Wherever a method is named below, the value is a machine-learned estimate of what it would give, not a calculation or measurement. Some random noise has been added.

We report the surrogate HSE06 pair dissociation energy (energy needed to split the neutral pair into isolated neutral defects) for the nearest-neighbour configuration of an extra C atom between lattice sites and one Hf atom in an interstitial position in bulk 2H-WSe2 as 2.04 eV.
Based on surrogate HSE06, the complex binding energy (sum of the two neutral formation energies minus that of the neutral pair) for Sr occupying one Sc site and the C interstitial on neighbouring sites in bixbyite Sc2O3 is estimated at 2.17 eV.
The surrogate HSE06 prediction for the pair binding energy (energy of the isolated neutral defects minus that of the neutral pair) of the Sb-on-O substitution in the first coordination shell of Bi on the O sublattice in SnO (P4/nmm) is about 1.0 eV.
The surrogate HSE06 functional places the binding energy (separated minus paired, all defects neutral) for the C interstitial paired with the Mn interstitial at nearest-neighbour distance in Sc2O3 (Ia-3) at 4.63 eV.
The predicted complex binding energy (sum of the two neutral formation energies minus that of the neutral pair) for an added C atom on top of the layer directly beside one Nb atom in place of a host Mo atom in monolayer MoS2, using surrogate HSE06, is 0.0 eV.
With the surrogate HSE06 functional, the pairwise binding energy for Pd on the W sublattice immediately neighbouring the Cu adatom in monolayer WSe2 (remark: all defects neutral) works out to 2.01 eV.
